Neither calculated nor measured, every value below is a machine-learned model's estimate of what the named method would find. Some random noise has been added.

Method: ML-estimated hybrid DFT (HSE06); property: total binding energy (fully separated minus clustered, neutral charge states throughout); structure: a dopant-vacancy complex of composition SeGeV in silicon-I; value: 2.9 eV.
The relaxed separation work (lower of the values for leaving the impurity on the film or on the substrate) that ML-estimated r²SCAN+rVV10 assigns to the Cr(110)-on-TaN-terminated TaN(11-21) (ε-TaN type) interface carrying 4.3 atoms of aluminum per square nanometre (remark: this method has passed no lab check, and failed one on pairs that react) is 3.2 J m⁻².
Going by ML-estimated hybrid DFT (HSE06), the complex binding energy (sum of the two neutral formation energies minus that of the neutral pair) for a pair of adjacent defects in 1L-WSe2 comprising a single chlorine atom replacing Se and the Sc_W substitutional defect should be 2.1 eV.
For the tungsten interstitial attached to a single Sn2V defect in diamond-cubic Ge (Fd-3m), the ML-estimated hybrid DFT (HSE06) interstitial detachment energy (cost of moving the added interstitial far from the cluster, all species neutral) is 2.5 eV.
